Neural-network predictions for known or invented materials (not first-principles results):

When melt-quenched amorphous Si-La-Ca-Li-O (cation ratio Si:La:Ca:Li = 69:15:9:7) is calculated with ML-r2SCAN+rVV10 (remark: a learned potential made the glass), the formation energy relative to the pure elements is -3.1 eV per atom.
We ran ML-r2SCAN+rVV10 on melt-quenched amorphous Ti-Si-Ta-O (cation ratio Ti:Si:Ta = 44:45:11) (remark: a learned potential made the glass) and found that its formation energy relative to the pure elements is -3.1 eV per atom.
We ran ML-r2SCAN+rVV10 on melt-quenched amorphous Si<sub>32.7</sub>Ta<sub>7.2</sub>O<sub>13.8</sub>N<sub>46.3</sub> (remark: a learned potential made the glass) and found that its formation energy relative to the pure elements is -1.5 eV per atom.
When amorphous iron-cobalt-phosphorus (70 at.% Fe, 15 at.% Co and 15 at.% P) is calculated with ML-r2SCAN meta-GGA (remark: a learned potential made the glass), the formation energy relative to the pure elements is -0.1 eV per atom.
We ran ML-r2SCAN meta-GGA on melt-quenched amorphous nickel-platinum-boron-carbon (43 at.% Ni, 11 at.% Pt, 31 at.% B and 15 at.% C) (remark: a learned potential made the glass) and found that its formation energy relative to the pure elements is 0.0 eV per atom.
When melt-quenched amorphous Ga-Zn-O (cation ratio Ga:Zn = 72:28) is calculated with ML-r2SCAN+rVV10 (remark: a learned potential made the glass), the formation energy relative to the pure elements is -1.9 eV per atom.
When amorphous Si91Al9 oxynitride with 30% N is calculated with ML-r2SCAN+rVV10 (remark: a learned potential made the glass), the formation energy relative to the pure elements is -2.3 eV per atom.
We ran ML-r2SCAN+rVV10 on melt-quenched amorphous Nb<sub>23.2</sub>Si<sub>13.1</sub>O<sub>22.9</sub>N<sub>40.8</sub> (remark: a learned potential made the glass) and found that its formation energy relative to the pure elements is -1.7 eV per atom.
We ran ML-r2SCAN+rVV10 on melt-quenched amorphous Al-Hf-Sr-O (cation ratio Al:Hf:Sr = 46:42:12) (remark: a learned potential made the glass) and found that its formation energy relative to the pure elements is -3.5 eV per atom.
We ran ML-r2SCAN meta-GGA on melt-quenched amorphous aluminum-niobium-boron (37 at.% Al, 12 at.% Nb and 51 at.% B) (remark: a learned potential made the glass) and found that its formation energy relative to the pure elements is -0.1 eV per atom.
We ran ML-r2SCAN+rVV10 on melt-quenched amorphous IGZO (Zn:In:Ga = 42:31:27) (remark: a learned potential made the glass) and found that its formation energy relative to the pure elements is -1.7 eV per atom.
When melt-quenched amorphous tantalum-tin-tellurium (47 at.% Ta, 6 at.% Sn and 47 at.% Te) is calculated with ML-r2SCAN+rVV10 (remark: a learned potential made the glass), the formation energy relative to the pure elements is -0.1 eV per atom.
When melt-quenched amorphous Mg-Zn-Ga-P-O (cation ratio Mg:Zn:Ga:P = 47:25:21:7) is calculated with ML-r2SCAN+rVV10 (remark: a learned potential made the glass), the formation energy relative to the pure elements is -2.4 eV per atom.
We ran ML-r2SCAN meta-GGA on amorphous tantalum-silicon (71 at.% Ta and 29 at.% Si) (remark: a learned potential made the glass) and found that its formation energy relative to the pure elements is -0.2 eV per atom.
When melt-quenched amorphous aluminum-tellurium (41 at.% Al and 59 at.% Te) is calculated with ML-r2SCAN+rVV10 (remark: a learned potential made the glass), the formation energy relative to the pure elements is -0.4 eV per atom.
When melt-quenched amorphous silver-selenium (21 at.% Ag and 79 at.% Se) is calculated with ML-r2SCAN+rVV10 (remark: a learned potential made the glass), the formation energy relative to the pure elements is 0.1 eV per atom.